Estimated by a model fitted to DFT

4H-carborundum (P6$_3$mc), complex formed by vanadium at the C position and vanadium at the Si position by ML-HSE06 (remark: shallow levels aren't counted) → (1+/0) CTL above the VBM 1.38 eV
hafnium(IV) oxide (Pca2$_1$), ($\mathrm{V_{Hf}}$ + $\mathrm{Cr_{i}}$) complex by ML-predicted HSE06 (remark: shallow levels aren't counted) → (4-/5-) CTL above the VBM 5.94 eV
hexagonal lanthanum sesquioxide (P-3m1), ($\mathrm{Be_{La}}$ + $\mathrm{Li_{La}}$) complex by ML-predicted HSE06 (remark: shallow levels aren't counted) → (2+/1+) CTL above the VBM 0.39 eV
cadmium(II) telluride, ($\mathrm{Ba_{Cd}}$ + $\mathrm{F_{i}}$) complex by ML-estimated HSE06 → E$_{bind}$ ($\mathrm{Ba_{Cd}}$[0] + $\mathrm{F_{i}}$[1+] ⇌ ($\mathrm{Ba_{Cd}}$-$\mathrm{F_{i}}$)[1+], positive if bound) 0.32 eV